Properties predicted by machine learning

Q: What does ML-r2SCAN+rVV10 with HSE06 band edges give for Si on P's site in P (Cmce) (remark: further charges may be stable)?
A: The trap level E<sub>t</sub> − E<sub>v</sub> (0/−) is 0.03 eV.

Task: estimate the ML-r2SCAN+rVV10 result for amorphous Ti-Hf-La-Zr-O (cation ratio Ti:Hf:La:Zr = 37:36:16:11) (remark: a learned potential made the glass).
Answer: E 123 GPa

Task: estimate the ML-DFT-r2SCAN result for a (201)-oriented surface of BaNaSc2Al4N7 (P2_13, no. 198).
Answer: ionization potential (IP) 3.28 eV

Q: What does ML-HSE06 + spin-orbit coupling give for the CdS<sub>0.3125</sub>Se<sub>0.6875</sub>–Zn<sub>0.3125</sub>Mg<sub>0.6875</sub>Se<sub>0.0625</sub>Te<sub>0.9375</sub> heterointerface on GaSb(110) (remark: this method failed a lab check)?
A: The E<sub>c</sub>(second layer) - E<sub>c</sub>(first layer) is 1.59 eV.